Predictions of a model fitted to DFT for real and hypothetical materials:

Within ML-r2SCAN, averaged at 300 K, over all directions, PdGeO4 in C2/c is found to have a direction-averaged hole mass of 3.3 m_e.

Within ML-r2SCAN with HSE06 band edges, SrGe on GaN(10-10) (remark: this method failed a lab check) is found to have a φBn of 0.85 eV.